Estimates for ideal, clean interfaces

Within ML-r²SCAN+rVV10, Fd-3m LaRh2(110) on I-4 Zr3Te(100) is found to have a work of separation of 3.53 J/m².
CsCl-type TiTc(111)/rhombohedral NaYS$_2$(0001) was studied in ML-r²SCAN+rVV10 (remark: this method failed a lab check: work of separation), where its work of separation equals 0.88 J/m².
Within ML-r²SCAN+rVV10, trigonal CuScS$_2$(11-20)/tetragonal HgCdTe$_2$(112) [zincblende (110)] is found to have a work of separation of 0.57 J/m².
Within ML-r²SCAN+rVV10, hexagonal Ti$_2$GaC(0001)/orthorhombic Ag$_3$Sn(100) is found to have a work of separation of 3.59 J/m².
Within ML-r²SCAN+rVV10, tetragonal Ir$_3$Si(101)/tetragonal Ti$_2$N(210) is found to have a work of separation of 5.16 J/m².
α-Ta(110)/cubic Ba$_3$SnO(110) was studied in ML-r²SCAN+rVV10, where its work of separation equals 1.35 J/m².
Within ML-r²SCAN+rVV10, Pnma TiB(001) on I41/amd ZrSiO4(110) (remark: this method failed a lab check: work of separation) is found to have a work of separation of 1.82 J/m².
Within ML-r²SCAN+rVV10, R-3m NaYS2(0001) on Fm-3m K2PdCl6(111) is found to have a work of separation of 0.54 J/m².
Within ML-r²SCAN+rVV10, hexagonal MoSe$_2$(0001)/rhombohedral RbTmO$_2$(0001) is found to have a work of separation of 0.35 J/m².
Within ML-r²SCAN+rVV10, β-Co(100)/cubic LuS(100) is found to have a work of separation of 2.15 J/m².
Within ML-r²SCAN+rVV10, body-centered cubic Li(100)/tetragonal Ti$_5$Si$_4$(101) is found to have a work of separation of 2.07 J/m².
Within ML-r²SCAN+rVV10, Rh(001)/YPO$_4$(100) (remark: this method failed a lab check: a work of adhesion's change between two substrates) is found to have a work of separation of 1 J/m².
TiN(001)/ZnAl$_2$O$_4$(001) was studied in ML-r²SCAN+rVV10 (remark: this method failed a lab check: a work of adhesion's change between two substrates), where its work of separation equals 2.35 J/m².
Within ML-r²SCAN+rVV10, Ta(110)/PdCoO$_2$(01−11) (remark: this method has passed no lab check, and failed one on pairs that react) is found to have a work of separation of 4.41 J/m².
Within ML-r²SCAN+rVV10, cubic LaPt$_2$(110)/rhombohedral KLaTe$_2$(11-20) (remark: this method failed a lab check: work of separation) is found to have a work of separation of 1.28 J/m².
cubic RuAl(100)/cubic CrN(100) was studied in ML-r²SCAN+rVV10 (remark: this method failed a lab check: work of separation), where its work of separation equals 4.35 J/m².